Estimated by a model fitted to DFT

monoclinic hafnium oxide (P21/c, no. 14), defect pair of substitutional Si on the Hf site and an interstitial Li atom; ML-estimated HSE; binding energy Eb (neutral defects, positive = bound) 1.8 eV